# Machine-learning estimates for possibly hypothetical materials

formula & functional & remark & conduction band discontinuity ΔEc (positive if higher in Si₀.₇₁₈₇₅Ge₀.₁₅₆₂₅Sn₀.₁₂₅) [eV] \\
\hline
Si₀.₆₂₅Ge₀.₃₇₅/Si₀.₇₁₈₇₅Ge₀.₁₅₆₂₅Sn₀.₁₂₅ heterojunction on Si₀.₇₅Ge₀.₂₅(110) & ML-HSE06 + SOC & this method failed a lab check & -0.2 \\